Output of a DFT surrogate for possibly hypothetical materials (not first-principles results)

ML-r²SCAN run on La4Pd3Si (Pmm2), (001) surface finished: WF = 2.43 eV
ML-r2SCAN with HSE06 band edges run on Na2GeN2 (#139), S_N center (remark: further charges may be stable) finished: donor level (+/0) above Ev = 2.23 eV
ML-r²SCAN run on Nd2MgO3 (#71), (1 1 0) slab finished: surface energy = 1.00 J/m2
ML-r²SCAN run on Ca in Ni at 900 K finished: grain-boundary segregation free energy ΔG_seg = -1.58 eV
ML-r²SCAN run on La5Y3Sc2In20 (P1), (010) surface finished: surface energy = 0.89 J/m2
ML-r2SCAN with HSE06 band edges run on KErO2 (#166), Zn_Er center, in the growth that favours it most (remark: further charges may be stable) finished: defect formation enthalpy with the Fermi energy at midgap = 0.55 eV
ML-r2SCAN+rVV10 run on non-crystalline Sn23.3Si6Zn6O64.7 (remark: a learned potential made the glass) finished: density (d) = 5.73 g cm⁻³
ML-r²SCAN run on DyCu4Cr (#42) finished: modulus of rigidity = 46.9 GPa
an ML model of a dielectric-dependent hybrid with spin–orbit coupling run on β-Al1.5In0.5O3/β-AlIn0.25Ga0.75O3 on β-Al0.75Ga1.25O3(010) (remark: this method failed a lab check) finished: valence-band offset (β-Al1.5In0.5O3 minus β-AlIn0.25Ga0.75O3) = -0.14 eV
ML-HSEsol run on Cd2ZnInSi2As5Se (#1) (remark: without LO-TO splitting) finished: highest optical phonon frequency at Γ = 412 1/cm
ML-r2SCAN+rVV10 run on hexagonal MoC(10-10) on top of tetragonal SnO2(100) (remark: this method failed a lab check) finished: work of separation per unit area = 2.03 J/m2
ML-DD-r2SCANH with spin-orbit coupling run on KTl(SH)2 (#87) finished: predicted band-gap energy = 3.29 eV
ML-r²SCAN run on Au2SbAs (#166) finished: bare plasma frequency ωpl = 8.45 eV
ML-r2SCAN with HSE06 band edges run on gallium mononitride (GaN) (#216), Zn_Ga center, in the growth that favours it most (remark: further charges may be stable) finished: defect formation enthalpy with the Fermi energy at midgap = 1.68 eV
ML-r2SCAN with HSE06 band edges run on HfO2 (Pca21), F on O's site, in the growth that favours it most (remark: further charges may be stable) finished: defect formation enthalpy with the Fermi energy at midgap = -1.41 eV
ML-r2SCAN, quasi-harmonic to first order run on LuZnGaO4 (P2/m) finished: average linear CTE at 300 K (r2SCAN) = 6.2 10⁻⁶/K
ML-HSE06 with spin–orbit coupling run on InAs0.0625P0.9375/In0.8125Ga0.1875P on Al0.5Ga0.5As(110) (remark: this method failed a lab check) finished: valence-band offset (InAs0.0625P0.9375 minus In0.8125Ga0.1875P) = 0.13 eV
ML-HSE06 run on indium selenide iodide (InSeI) (#88) (remark: without LO-TO splitting) finished: highest optical phonon frequency at Γ = 227 1/cm
ML-r²SCAN run on LuYN2 (#166) finished: mh* = 0.48 m₀
ML-r2SCAN with HSE06 band edges run on Ge5Si11 (P1), Sn on Ge's site (remark: further charges may be stable) finished: donor level (+/0) above Ev = 0.01 eV
ML-r²SCAN run on Ba24BeHf5O36 (P-1) finished: high-frequency dielectric constant = 3.94
ML-HSE06 run on Sr2NaHg2(AsO4)3 (I41/acd) finished: predicted band-gap energy = 3.17 eV
ML-r2SCAN+rVV10 with HSE06 band edges run on cubic Fe(100)/orthorhombic Rh2S3(100) interface (remark: this method failed a lab check) finished: n-type Schottky barrier height = 0.45 eV
ML-r2SCAN with hybrid band edges run on amorphous Y0.9La0.1O1.5 on monolayer MoS2 (remark: a learned potential made the glass; this method failed a lab check) finished: conduction-band offset (Y0.9La0.1O1.5 minus MoS2) = 3.48 eV
an ML model of a dielectric-dependent hybrid with spin–orbit coupling run on interface of BaZrO3 with La0.5Bi0.5Sc0.5In0.5O3, coherently strained to (001)-oriented LaYO3 (remark: this method failed a lab check) finished: valence-band offset (BaZrO3 minus La0.5Bi0.5Sc0.5In0.5O3) = -0.80 eV
ML-HSE06 run on MgSe2 (#205), N_Se center (remark: further charges may be stable) finished: donor level (+/0) above Ev = 0.21 eV
ML-r2SCAN+rVV10 run on Rb2YTbTe4 (#10) finished: CBM effective mass = 0.50 m₀
ML-r2SCAN with HSE06 band edges run on barium aluminum borate difluoride (BaAl(BO3)F2) (#190), Ce_Ba center (remark: further charges may be stable) finished: donor level (+/0) above Ev = 6.07 eV
ML-r²SCAN run on Ba3Cr2O6 (#2) finished: modulus of rigidity = 43.6 GPa
an ML model of a learned potential run on amorphous Ge27As10S63 finished: mass per unit volume = 2.66 g cm⁻³
ML-r²SCAN run on a-CoFeZr (atomic ratio Co:Fe:Zr = 78:12:10) (remark: a learned potential made the glass) finished: formation energy per atom = 0.02 eV/atom
ML-r2SCAN+rVV10 run on amorphous Zr57Hf25Ta18 oxide (remark: a learned potential made the glass) finished: density (d) = 7.02 g cm⁻³